According to ML-r2SCAN+rVV10, a film of iron(II) fluoride (101) on potassium niobate (100), coincidence cell 2 (remark: this method failed a lab check) has an ideal work of separation of 0.79 J m-2. According to ML-r2SCAN+rVV10, a film of indium antimonide (110) on rhombohedral indium monoselenide (0001) (remark: this method failed a lab check) has an ideal work of separation of 0.21 J m-2. According to ML-r2SCAN+rVV10, a film of cubic carbon (100) on gallium(II) sulfide (0001) (remark: this method failed a lab check) has an ideal work of separation of 0.32 J m-2. At the ML-r2SCAN+rVV10 level, Fm-3m LuN(100) on P-3m1 Ta2C(0001) (remark: this method failed a lab check) shows an ideal work of separation of 2.50 J m-2. At the ML-r2SCAN+rVV10 level, a film of barium sulfide (100) on zinc phosphide (001) (remark: this method failed a lab check) shows an ideal work of separation of 0.70 J m-2. At the ML-r2SCAN+rVV10 level, a film of silver (111) on zirconium molybdate (001) (remark: this method failed a lab check) shows an ideal work of separation of 0.63 J m-2. According to ML-r2SCAN+rVV10, a film of ditungsten boride (211) on nickel(II) sulfide (10-11) (remark: this method failed a lab check) has an ideal work of separation of 3.03 J m-2. According to ML-r2SCAN+rVV10, Im-3m Na(100) on I4mm BaSrTi2O6(100) [perovskite (110)] (remark: this method failed a lab check) has an ideal work of separation of 0.93 J m-2. At the ML-r2SCAN+rVV10 level, a film of hexagonal yttrium disilicide (11-20) on silicon (111) (remark: this method failed a lab check) shows an ideal work of separation of 2.01 J m-2. At the ML-r2SCAN+rVV10 level, a film of RbLaS2 (10-14) on NaAlSe2 (103) (I-42d) (remark: this method failed a lab check) shows an ideal work of separation of 0.63 J m-2. At the ML-r2SCAN+rVV10 level, Pm-3m CoGa(110) on P43212 ZnP2(001), fit 2 (remark: this method failed a lab check) shows an ideal work of separation of 1.41 J m-2. At the ML-r2SCAN+rVV10 level, a film of copper (100) on gallium antimonide (100) (remark: this method failed a lab check) shows an ideal work of separation of 2.01 J m-2. At the ML-r2SCAN+rVV10 level, Pnma SnS(100) on Pnma Ni2Si(001) (remark: this method failed a lab check) shows an ideal work of separation of 1.49 J m-2. At the ML-r2SCAN+rVV10 level, a film of niobium (100) on vanadium nitride (100) (remark: this method failed a lab check) shows an ideal work of separation of 3.50 J m-2. At the ML-r2SCAN+rVV10 level, Fm-3m Al(100) on R-3m CuInO2(01-12) (remark: this method failed a lab check) shows an ideal work of separation of 1.64 J m-2. At the ML-r2SCAN+rVV10 level, R-3m Ca2AsI(0001) on P212121 CdO2H2(011), fit 3 (remark: this method failed a lab check) shows an ideal work of separation of 0.40 J m-2. According to ML-r2SCAN+rVV10, a film of RbLuO2 (10-11) on neodymium gallate (100) (remark: this method failed a lab check) has an ideal work of separation of 1.22 J m-2. At the ML-r2SCAN+rVV10 level, a film of silver phosphate (100) on copper (100), coincidence cell 4 (remark: this method failed a lab check) shows an ideal work of separation of 1.93 J m-2. According to ML-r2SCAN+rVV10, P63/mmc Be(0001) on P6/mmm CoSn(0001) (remark: this method failed a lab check) has an ideal work of separation of 3.61 J m-2. At the ML-r2SCAN+rVV10 level, P63/mmc LiNbO2(0001) on Imma MgB7(001) (remark: this method failed a lab check) shows an ideal work of separation of 1.37 J m-2. According to ML-r2SCAN+rVV10, Fm-3m Al(100) on Pm-3m NdCd(111) (remark: this method failed a lab check) has an ideal work of separation of 2.13 J m-2. At the ML-r2SCAN+rVV10 level, C2/m NiPS3(001) on P4/mmm Ca3BN3(110) (remark: this method failed a lab check) shows an ideal work of separation of 0.62 J m-2. According to ML-r2SCAN+rVV10, a film of molybdenum (111) on barium triselenide (100) (remark: this method failed a lab check) has an ideal work of separation of 3.17 J m-2. According to ML-r2SCAN+rVV10, Fm-3m PbTe(100) on P-3m1 CaMg2Bi2(0001) (remark: this method failed a lab check) has an ideal work of separation of 0.64 J m-2. At the ML-r2SCAN+rVV10 level, a film of iron diselenide (010) on zinc-blende boron nitride (100), coincidence cell 2 (remark: this method failed a lab check) shows an ideal work of separation of 1.37 J m-2. At the ML-r2SCAN+rVV10 level, a film of FeCo (110) on potassium magnesium hydride (110) (remark: this method failed a lab check) shows an ideal work of separation of 1.69 J m-2. At the ML-r2SCAN+rVV10 level, a film of gold (110) on Hf2Ge (211) (remark: this method failed a lab check) shows an ideal work of separation of 3.36 J m-2. According to ML-r2SCAN+rVV10, I-4 Ti3Ge(100) on Cmce Ga(100) (remark: this method failed a lab check) has an ideal work of separation of 2.78 J m-2. According to ML-r2SCAN+rVV10, Fm-3m CaF2(110) on I41/a HfGeO4(001) (remark: this method failed a lab check) has an ideal work of separation of 0.80 J m-2. At the ML-r2SCAN+rVV10 level, a film of Ba3In2O6 (001) on Bi2Te3O10 (110) (C2/c) (remark: this method failed a lab check) shows an ideal work of separation of 0.78 J m-2. At the ML-r2SCAN+rVV10 level, a film of bismuth iridate (100) on MgAl2C2 (0001) (remark: this method failed a lab check) shows an ideal work of separation of 2.07 J m-2. At the ML-r2SCAN+rVV10 level, Fm-3m ScSb(100) on Pm-3m SrTiO3(100) (remark: this method failed a lab check) shows an ideal work of separation of 1.15 J m-2.